Machine-learning estimates, not calculations

1. Nb3Si(100) (P42/n) on CoPt(001) (P4/mmm): surrogate r2SCAN+rVV10 work of separation 4.72 J/m²
2. RbNdS2(0001) (R-3m) on SnSb2Te4(0001) (R-3m): surrogate r2SCAN+rVV10 work of separation 0.31 J/m²
3. YB12(111) (Fm-3m) on Ti2AlN(0001) (P63/mmc): surrogate r2SCAN+rVV10 work of separation 8.59 J/m²
4. SrCaGe(100) (Pnma) on RuGa2(010) (Fddd): surrogate r2SCAN+rVV10 work of separation 1.7 J/m²
5. interface between TiN(001) and Mg-terminated MgB2(0001) (aluminium diboride structure): surrogate r2SCAN+rVV10 (remark: this method has passed no lab check, and failed one on pairs that react) work of separation 1.06 J/m²
6. NdCd(110) (Pm-3m) on La(0001) (P63/mmc): surrogate r2SCAN+rVV10 work of separation 1.83 J/m²
7. V(110) (Im-3m) on LuS(100) (Fm-3m): surrogate r2SCAN+rVV10 work of separation 2.42 J/m²
8. Pm-3m NbO(110) on Cmcm ScSi(010): surrogate r2SCAN+rVV10 work of separation 1.64 J/m²
9. Ir2Si(100) (Pnma) on BaZnF4(110) (Cmc21): surrogate r2SCAN+rVV10 (remark: this method failed a lab check: work of separation) work of separation 0.71 J/m²
10. CdBr2(0001) (P63mc) [4H polytype] on YVO4(110) (I41/amd): surrogate r2SCAN+rVV10 work of separation 0.22 J/m²
11. Pt(111) (Fm-3m) on Ba2ZnN2(001) (I4/mmm): surrogate r2SCAN+rVV10 (remark: this method failed a lab check: work of separation) work of separation 1.6 J/m²
12. AgBr(100) (Fm-3m) on PbClF(001) (P4/nmm): surrogate r2SCAN+rVV10 work of separation 0.56 J/m²